Surrogate-model predictions

ML-r²SCAN+rVV10 run on Si2N2O (100) with a SrMg2Sb2 (0001) overlayer finished: work of separation (WoS) = 1.7 J/m²
ML-r²SCAN+rVV10 run on hexagonal NbN (10-12) with a TiSe (10-10) overlayer finished: work of separation (WoS) = 2.84 J/m²
ML-r²SCAN+rVV10 run on B6P (01-12) with a Ti3SiC2 (0001) overlayer (remark: this method failed a lab check: work of separation) finished: work of separation (WoS) = 5.37 J/m²
ML-r²SCAN+rVV10 run on Ge (100) with a SiGe (110) overlayer finished: work of separation (WoS) = 1.89 J/m²
ML-r²SCAN+rVV10 run on Pm-3m FeCo(110) on P21/c Ca3WO6(001) (remark: this method failed a lab check: work of separation) finished: work of separation (WoS) = 1.4 J/m²
ML-r²SCAN+rVV10 run on I4/mmm In(101) on P63/mmc V2AlC(0001) finished: work of separation (WoS) = 2.93 J/m²
ML-r²SCAN+rVV10 run on ScCl3 (0001) with a MgBr2 (0001) overlayer finished: work of separation (WoS) = 0.21 J/m²
ML-r²SCAN+rVV10 run on bcc W (111) with an IrO2 (100) overlayer finished: work of separation (WoS) = 4.38 J/m²
ML-r²SCAN+rVV10 run on SiO2 (100) (I-42d) with a WB (001) overlayer (remark: this method failed a lab check: work of separation) finished: work of separation (WoS) = 1.93 J/m²
ML-r²SCAN+rVV10 run on interface between Al (001) and Mo-terminated Mo3Si (110) (A15 type) (remark: this method has passed no lab check, and failed one on pairs that react) finished: interfacial cleavage energy = 4.43 J/m²
ML-r²SCAN+rVV10 run on Er2O2Se (0001) with a TiTe2 (0001) overlayer (remark: this method failed a lab check: work of separation) finished: work of separation (WoS) = 0.47 J/m²
ML-r²SCAN+rVV10 run on Sr3SnO (100) with a Nb3Si (100) overlayer finished: work of separation (WoS) = 2.11 J/m²
ML-r²SCAN+rVV10 run on Fe3Al (110) with a Ni3Si (110) overlayer finished: work of separation (WoS) = 4.6 J/m²
ML-r²SCAN+rVV10 run on Sr2NI (11-20) with a KNdTe2 (0001) overlayer finished: work of separation (WoS) = 0.37 J/m²
ML-r²SCAN+rVV10 run on HfGe2 (021) with a Pd (100) overlayer finished: work of separation (WoS) = 3.68 J/m²
ML-r²SCAN+rVV10 run on P-6m2 MoC(10-10) on P63/mmc ScTe(10-11) finished: work of separation (WoS) = 3.06 J/m²
ML-r²SCAN+rVV10 run on ilmenite-type CaSnO3 (10-14) with a Be (10-11) overlayer (remark: this method failed a lab check: work of separation) finished: work of separation (WoS) = 2.03 J/m²
ML-r²SCAN+rVV10 run on Pnma SrRuO3(010) on I-4 ZnAl2Se4(100) (remark: this method failed a lab check: work of separation) finished: work of separation (WoS) = 0.66 J/m²
ML-r²SCAN+rVV10 run on Li (100) with a Ba3SnO (100) overlayer finished: work of separation (WoS) = 1.09 J/m²
ML-r²SCAN+rVV10 run on P63/mmc Tl(0001) on Immm V3B4(001) finished: work of separation (WoS) = 2.29 J/m²
ML-r²SCAN+rVV10 run on Zn2SnO4 (001) [spinel (100)] with a PbSe (100) overlayer finished: work of separation (WoS) = 1.15 J/m²
ML-r²SCAN+rVV10 run on WB2 (0001) with a NiSb (10-10) overlayer finished: work of separation (WoS) = 2.99 J/m²
ML-r²SCAN+rVV10 run on HfW2 (111) with an YMg (100) overlayer finished: work of separation (WoS) = 3.38 J/m²
ML-r²SCAN+rVV10 run on W2B (101) with a Mo (111) overlayer finished: work of separation (WoS) = 5.44 J/m²
ML-r²SCAN+rVV10 run on Fm-3m Ag(111) on P63/mcm Y5Ge3(0001) finished: work of separation (WoS) = 1.93 J/m²
ML-r²SCAN+rVV10 run on Pnma TlAgTe(101) on Pmn21 Cu2ZnSiS4(110) finished: work of separation (WoS) = 0.39 J/m²
ML-r²SCAN+rVV10 run on LaOCl (001) with a Fe (100) overlayer (remark: this method failed a lab check: work of separation) finished: work of separation (WoS) = 0.59 J/m²
ML-r²SCAN+rVV10 run on LiF (100) with a BaHfN2 (001) overlayer finished: work of separation (WoS) = 0.52 J/m²
ML-r²SCAN+rVV10 run on Fm-3m NiSi2(111) on I41/amd BaCu2O2(100) (remark: this method failed a lab check: work of separation) finished: work of separation (WoS) = 1.19 J/m²
ML-r²SCAN+rVV10 run on cubic HfO2 (111) with a HfB2 (10-11) overlayer (remark: this method failed a lab check: work of separation) finished: work of separation (WoS) = 1.43 J/m²
ML-r²SCAN+rVV10 run on HoTl (100) with a Ni (100) overlayer finished: work of separation (WoS) = 3.69 J/m²
ML-r²SCAN+rVV10 run on YSe (100) with a Tc (10-11) overlayer finished: work of separation (WoS) = 2.27 J/m²